Estimated by a model fitted to DFT

Compound	Symmetry	System	Theory	Remark	Result
wurtzite ZnO	-	Sr on Zn's site next to a vacancy of Zn	ML-estimated HSE06	shallow levels aren't counted	transition level above valence band (+1/0) 0.5 eV
β-Si3N4	-	nearest-neighbor pair of substitutional Ti on the Si sublattice and a Be atom occupying a Si site	ML-estimated HSE06	-	binding energy for Be_Si(-2) + Ti_Si(-1) → Be_Si–Ti_Si(-3) -0.98 eV
Al2O3	-	interstitial C carrying total charge 0, θ-phase	surrogate r2SCAN	-	rate-limiting migration barrier 1.57 eV
diamond cubic Si	Fd-3m	nearest-neighbour configuration of Ca on the Si sublattice and B on the Si sublattice	ML-HSE06	-	binding energy when E_F lies at the conduction band's bottom -0.09 eV